Estimates for ideal, clean interfaces

At the ML-predicted r2SCAN+rVV10 level, a film of Os (101̄1) on Cs₂HgO₂ (110) (remark: this method failed a lab check: work of separation) shows a work of separation (WoS) of 1.58 J/m2. At the ML-predicted r2SCAN+rVV10 level, I-43d Cu15Si4(110) on Pm-3n V3Ge(110) shows a work of separation (WoS) of 4.56 J/m2. According to ML-predicted r2SCAN+rVV10, Os (0001) bonded to MnP-structured NiGe (210) (remark: this method has passed no lab check, and failed one on pairs that react) has an interfacial cleavage energy of 3.37 J/m2. According to ML-predicted r2SCAN+rVV10, a film of Cr₂AlC (0001) on Ru (101̄0) has a work of separation (WoS) of 5.85 J/m2. According to ML-predicted r2SCAN+rVV10, P63/mmc Zr2InN(0001) on Pm-3m TiIr3(100) has a work of separation (WoS) of 6.31 J/m2. At the ML-predicted r2SCAN+rVV10 level, a film of Zn (0001) on Ge (111) (remark: this method failed a lab check: work of separation) shows a work of separation (WoS) of 1.43 J/m2. According to ML-predicted r2SCAN+rVV10, a film of Sr₂Ru₃O₁₀ (100) on SbI₃ (0001) (remark: this method failed a lab check: work of separation) has a work of separation (WoS) of 0.32 J/m2. According to ML-predicted r2SCAN+rVV10, Fm-3m PbSe(100) on I4/mmm Ba3In2O6(001) has a work of separation (WoS) of 1.08 J/m2. According to ML-predicted r2SCAN+rVV10, a film of Cr₂AlC (0001) on InTe (110) has a work of separation (WoS) of 2.57 J/m2. According to ML-predicted r2SCAN+rVV10, Fd-3m YIr2(111) on Im-3m W(110) has a work of separation (WoS) of 4.38 J/m2. At the ML-predicted r2SCAN+rVV10 level, a film of PtTe (0001) on rhombohedral Al₂O₃ (0001) (remark: this method failed a lab check: work of separation) shows a work of separation (WoS) of 0.52 J/m2. According to ML-predicted r2SCAN+rVV10, P63/mmc Ti2AlC(0001) on Pbcn W2C(010) has a work of separation (WoS) of 5.16 J/m2.